# Approximate values from a learned model for materials that may not exist

Task: estimate the ML-r²SCAN result for the (110) surface plane of FeGaPd$_{2}$ [Fm$\bar{3}$m].
Answer: surface energy 1.35 J/m2